compound	symmetry	theory	remark	result
Fe2O9Te2	P-1	ML-HSE06 hybrid DFT	-	high-frequency dielectric constant ε_∞ 4.22
bilayer of Hf3Se2	-	ML-r²SCAN+rVV10	this method failed a lab check	work of adhesion 0.502 J m⁻²